All results below come from a machine-learned surrogate that estimates what the named method would give; none is a calculation or measurement. Some random noise has been added.

Applied to a lanthanum vacancy defect paired with interstitial molybdenum in hexagonal La2O3 (P-3m1), ML-predicted DFT-HSE06 gives the E_bind for neutral defects (isolated defects minus complex) as 7.5 eV.
ML-predicted DFT-HSE06 | the vanadium interstitial complexed with the sulfur interstitial in 2H-tungsten(IV) selenide | binding energy (positive if they attract) (between neutral defects) | 2.12 eV
ML-predicted DFT-HSE06 Eb for neutral pair from neutral constituents (positive if bound) for interstitial C next to interstitial Ru in HfSiO4 (I41/amd): 4.8 eV.
With the ML-predicted DFT-HSE06 functional, the binding energy (positive if they attract) (between neutral defects) for the Au<sub>i</sub>–Y<sub>Ga</sub> pair in beta-gallium oxide works out to -0.14 eV.
With the ML-predicted DFT-HSE06 functional, the pairing energy (neutral pair from neutral constituents, > 0 is attractive) for interstitial C next to interstitial Li in monoclinic HfO2 (P21/c) works out to 2.1 eV.
[ML-predicted DFT-HSE06] The pairing energy (neutral pair from neutral constituents, energy released on pairing) for the complex formed by a Mo-for-B substitution and a Na-for-B substitution (MoB–NaB) in zinc-blende boron arsenide is 0.9 eV.
As for a defect pair of an iron substitutional on hafnium and a native hafnium interstitial in o-hafnia (Pca21), the complex binding energy (neutral defects, positive = bound) with ML-predicted DFT-HSE06 comes out at 9.8 eV.
For the vacancy-molybdenum pair (V_C–Mo_Si) in 4H-SiC, the binding energy (positive if they attract) (between neutral defects) at the ML-predicted DFT-HSE06 level of theory is 3.5 eV.
